Machine-learning estimates, not calculations

Compound, System, Method, Remark, Result
polar orthorhombic HfO2, nearest-neighbour configuration of Cu at a site normally held by Hf and one Ag atom in place of a host Hf atom, ML-HSE06, shallow levels aren't counted, transition level for -5/-6 relative to the VBM 3.47 eV
alpha-Al2O3, one Se atom in place of a host O atom next to the Re_Al substitutional defect, ML-estimated HSE06, -, "complex binding energy, Re_Al(+2) + Se_O(+2) → Re_Al–Se_O(+4) -0.36 eV"